- a-Al–Sr–Y–P–O–N (21.2 at.% Al, 18.3 at.% Sr, 7.2 at.% Y, 1.4 at.% P, 25.9 at.% O and 25.9 at.% N): ML-r2SCAN+rVV10 (remark: a learned potential made the glass) mass density 4.04 g cm⁻³
- amorphous Y39S61: ML-r2SCAN+rVV10 (remark: a learned potential made the glass) mass density 4.43 g cm⁻³
- amorphous Al82Ni18: ML-r2SCAN meta-GGA (remark: a learned potential made the glass) mass density 3.83 g cm⁻³
- a-Hf22Zr7.1Al3Ti1.7O66.2: ML-r2SCAN+rVV10 (remark: a learned potential made the glass) mass density 7.96 g cm⁻³
- a-HfSbTe (atomic ratio Hf:Sb:Te = 13:48:39): ML-r2SCAN+rVV10 (remark: a learned potential made the glass) mass density 6.48 g cm⁻³
- amorphous Zn53Lu39Hf8 oxide: ML-r2SCAN+rVV10 (remark: a learned potential made the glass) mass density 7.70 g cm⁻³
- amorphous Ca75Nb16Si9 oxide: ML-r2SCAN+rVV10 (remark: a learned potential made the glass) mass density 3.34 g cm⁻³
- amorphous Zn43Ti43Co11Mg3 oxide: ML-r2SCAN+rVV10 (remark: a learned potential made the glass) mass density 4.72 g cm⁻³
- a-B–La–Si–O–N (22.7 at.% B, 17.6 at.% La, 2.6 at.% Si, 40 at.% O and 17.1 at.% N): ML-r2SCAN+rVV10 (remark: a learned potential made the glass) mass density 4.58 g cm⁻³
- a-Ti19.3Si14O66.7: ML-r2SCAN+rVV10 (remark: a learned potential made the glass) mass density 3.03 g cm⁻³
- amorphous Ta60P27In13: ML-r2SCAN meta-GGA (remark: a learned potential made the glass) mass density 12.68 g cm⁻³
- amorphous Se81Bi11Al8 oxide: ML-r2SCAN+rVV10 (remark: a learned potential made the glass) mass density 4.58 g cm⁻³
- a-Al29.2La10.8O60: ML-r2SCAN+rVV10 (remark: a learned potential made the glass) mass density 4.21 g cm⁻³
- amorphous Zr82Hf11La4Ni3 oxide: ML-r2SCAN+rVV10 (remark: a learned potential made the glass) mass density 6.02 g cm⁻³
- a-MgTe (atomic ratio Mg:Te = 29:71): ML-r2SCAN+rVV10 (remark: a learned potential made the glass) mass density 4.95 g cm⁻³
- a-Al–Si–O–N (24.3 at.% Al, 13.6 at.% Si, 59 at.% O and 3.1 at.% N): ML-r2SCAN+rVV10 (remark: a learned potential made the glass) mass density 2.85 g cm⁻³